Surrogate-model predictions

ML-estimated r2SCAN+rVV10 run on I41/amd Sn(110) on Fm-3m PbS(111) (remark: this method failed a lab check: work of separation) finished: W_sep = 0.53 J/m2
ML-estimated r2SCAN+rVV10 run on Pm-3n Nb3Sn(100) on Cmc21 Rb2S3(010) (remark: this method failed a lab check: work of separation) finished: W_sep = 2.86 J/m2